| compound | symmetry | theory | universal elastic anisotropy index |
|---|---|---|---|
| K2NaMnO4 | P21/m | ML-r²SCAN+U | 1.1 |
| Cu1 Ge2 Ta1 | P4/nmm, No. 129 | ML-r²SCAN | 0.25 |
| O8 Sc3 Y4 | C2/m, No. 12 | ML-r²SCAN | 0.24 |
| Er7Tl7Ga3S18 | P1 | ML-r²SCAN+rVV10 | 0.5 |
| Ga4 Pd3 Rh1 Y2 | P4̄m2, No. 115 | ML-r²SCAN | 1.2 |
| In2 O4 Sr1 | Fd3̄m, No. 227 | ML-r²SCAN | 3 |
| Ir3 Mg5 | Cmmm, No. 65 | ML-r²SCAN | 2.0 |
| Cu2 In3 La1 | P6/mmm, No. 191 | ML-r²SCAN | 0.11 |